stannic sulfide (SnS2) in P-3m1, phosphorus-for-sulfur substitution; ML-r2SCAN+rVV10, against HSE06's band edges; trap depth of the deepest defect level, relative to the nearest band edge 1.15 eV